| compound | space group | theory | remark | result |
|---|---|---|---|---|
| Sr6HfV3Ge3Pd11 | P6/mmm | ML-DFT-r2SCAN | - | ω_p 2.2 eV |
| Se41Si38P21 glass | - | ML-r2SCAN with HSE06's shift | a learned potential made the glass; this method failed a lab check | estimated band gap energy by the Tauc method 2.0 eV |